Surrogate-model predictions

| Compound | Space group | System | Functional | Remark | Result |
|---|---|---|---|---|---|
| monoclinic HfO2 | P21/c | complex of a Hf interstitial and interstitial vanadium | estimated HSE | shallow levels aren't counted | transition level above valence band (-1/-2) 5.52 eV |
| alpha-quartz SiO2 | P3221 | extra, interstitial Cu atom next to an extra, interstitial H atom | ML-HSE06 | - | stabilization energy of the pair in Cu_i(+1) + H_i(-1) → Cu_i–H_i(0) 2.32 eV |
| SiC | P63mc | migration of interstitial Zr, 4H, charge +2 | ML-estimated r2SCAN | - | migration barrier 2.33 eV |
| α-Al2O3 | R-3c | F on O's site next to interstitial Be | estimated HSE06 | shallow levels aren't counted | transition level for +3/+1 relative to the VBM 5.24 eV |
| anatase TiO2 | - | 1NN complex of N at an interstitial site with C at a site normally held by O | ML-estimated HSE06 | shallow levels aren't counted | +7/+5 thermodynamic level (from VBM) 1.59 eV |
| diamond cubic Si | Fd-3m | vacancy of Si next to interstitial vanadium (V, which isn't a vacancy) | ML-estimated HSE06 | - | E_bind for E_F at the CBM (isolated defects minus complex) 2.85 eV |
| monoclinic ZrO2 | - | extra Cu atom between lattice sites directly beside F occupying one O site | ML-estimated HSE06 | shallow levels aren't counted | 0/-1 charge-state transition energy above the VBM 5.16 eV |
| zinc-blende InP | - | nearest-neighbor pair of Zn replacing an In atom and Ca at an In site | surrogate HSE06 | shallow levels aren't counted | ε(-1/-2) above the valence band maximum 0.31 eV |